Compound; Symmetry; Functional; Effective mass of electrons [m_0]
Ca6As3N; P-1; ML-r²SCAN+rVV10; 0.28
SrPb2S3; Immm; ML-r²SCAN+rVV10; 0.28
C14H14CuN8O12; P-1; ML-r²SCAN+rVV10; 20.6
Rb5USe5; C2/m; ML-r²SCAN+rVV10; 7.1
AuCrSe2; R-3m; ML-DFT-r2SCAN; 0.62
Cu2C3N3H5I2; P-1; ML-DFT-r2SCAN; 2.75
In2PaI2Br4; P-3; ML-r²SCAN+rVV10; 10.5
MgCuF6; P-31c; ML-r²SCAN+U; 14.0